Output of a DFT surrogate for materials that may not exist (not first-principles results).

## SrCl<sub>2</sub>(H<sub>2</sub>S)<sub>2</sub> in bilayer form
ML-r²SCAN+rVV10 results
remark: this method failed a lab check
work of separation: 0.358 J/m²

## ZrSnTi in bilayer form
ML-r²SCAN+rVV10 results
remark: this method failed a lab check
work of separation: 0.402 J/m²

## La<sub>3</sub>S<sub>4</sub> in bilayer form
ML-r²SCAN+rVV10 results
remark: this method failed a lab check
work of separation: 0.302 J/m²

## WLi<sub>2</sub>S<sub>4</sub> in bilayer form
ML-r²SCAN+rVV10 results
remark: this method failed a lab check
work of separation: 0.183 J/m²

## PtTe<sub>2</sub>Br<sub>2</sub> in bilayer form
ML-r²SCAN+rVV10 results
remark: this method failed a lab check
work of separation: 0.286 J/m²

## bilayer Ni(OH)2
ML-r²SCAN+rVV10 results
remark: this method failed a lab check
work of separation: 0.643 J/m²

## BiBr<sub>3</sub> in bilayer form
ML-r²SCAN+rVV10 results
remark: this method failed a lab check
work of separation: 0.179 J/m²

## LiTiP<sub>2</sub>S<sub>6</sub> in bilayer form
ML-r²SCAN+rVV10 results
remark: this method failed a lab check
work of separation: 0.240 J/m²

## Ca<sub>3</sub>Cu<sub>2</sub>O<sub>4</sub>Br<sub>2</sub> in bilayer form
ML-r²SCAN+rVV10 results
remark: this method failed a lab check
work of separation: 0.301 J/m²

## bilayer WS2 (group 160)
ML-r²SCAN+rVV10 results
remark: this method failed a lab check
work of separation: 0.344 J/m²

## NiAl<sub>2</sub>S<sub>4</sub> in bilayer form
ML-r²SCAN+rVV10 results
remark: this method failed a lab check
work of separation: 0.273 J/m²

## 2L-AlSe (SG 194)
ML-r²SCAN+rVV10 results
remark: this method failed a lab check
work of separation: 0.224 J/m²

## AsI<sub>3</sub> in bilayer form
ML-r²SCAN+rVV10 results
remark: this method failed a lab check
work of separation: 0.209 J/m²

## NdLi<sub>2</sub>S<sub>4</sub> in bilayer form
ML-r²SCAN+rVV10 results
remark: this method failed a lab check
work of separation: 0.331 J/m²

## bilayer Cu3Te2O6Br2
ML-r²SCAN+rVV10 results
remark: this method failed a lab check
work of separation: 0.272 J/m²

## HfSe<sub>3</sub> in bilayer form
ML-r²SCAN+rVV10 results
remark: this method failed a lab check
work of separation: 0.339 J/m²